Estimates, from a fitted model

For each compound: ML-estimated formation enthalpy [eV/atom]; ML-estimated point of fusion [K]; ML-estimated incompressibility [gigapascals]; ML-estimated Debye temperature θ_D [K]
cubic Ga$_{3.86}$Gd$_{4.14}$O$_{12}$ (Ia$\bar{3}$d, no. 230) is -3.1, 2100, 180, 487
Au1 Si2 is -0.03, 1078, 113, 321
cubic Pb1 Sn3 (Pm$\bar{3}$m, no. 221) is -0.04, 539, 47.0, 146
Hf4 Ru5 V1 is -0.73, 2365, 220, 343
Fe2 O13 Ta4 is -2.7, 1964, 202, 479
Br2 H2 O7 Sr1 is -0.8, 657, 32.4, 278
erbium aluminate (ErAlO$_3$) is -3.8, 2190, 211, 598
osmium disilicide (OsSi$_2$) is -0.39, 1932, 222, 492
Cl6 Ti1 Tl2 is -1.5, 733, 20.0, 158
Bi1 Ga3 is -0.01, 450, 44.1, 163
orthorhombic Nb3 Ni2 Sn3 (Cmcm, no. 63) is -0.29, 1481, 134, 308
Cl2 K1 La3 O4 is -3.4, 1820, 60, 299
S13 Zn1 is -0.12, 440, 11.6, 202
cubic Be2 Ge1 (Fm$\bar{3}$m, no. 225) is -0.09, 1558, 101, 702
CsCu3S2 is -0.62, 1087, 36.8, 215
Y2 Zr1 is -0.06, 1609, 52, 248
rhombohedral La3 O6 Sc1 (R$\bar{3}$, no. 148) is -3.8, 2455, 131, 402
As4 Ca3 is -1.0, 1432, 50, 304
Br3 Cl1 Pb1 Rb1 is -1.3, 624, 12.3, 112
Fe1 Mo2 S6 Sn1 is -0.73, 1237, 55, 294
Ba1 F11 Ga1 Rb2 Si1 is -3.5, 926, 37.2, 282
Si1 Ti2 is -0.72, 2399, 141, 591
Na3 Pt1 is -0.15, 852, 29.0, 201
monoclinic Br1 Rb3 Te1 (C2/c, no. 15) is -1.5, 952, 13.3, 131
Br33 Er6 Pr2 Rb9 is -2.2, 989, 14.7, 132
cubic Eu1 Si3 (Pm$\bar{3}$m, no. 221) is -0.42, 1381, 79, 384
monoclinic Co2 Cu2 O5 (P2, no. 3) is -1.1, 1430, 170, 430
CSO3 is -1.0, 387, 14.2, 264
Lu1 Ta2 is -0.03, 2228, 117, 182
Cr2 Ge3 is -0.09, 1093, 102, 401
TaW2 is -0.05, 3357, 281, 326
Mg14 S24 Si5 is -1.4, 1536, 60, 424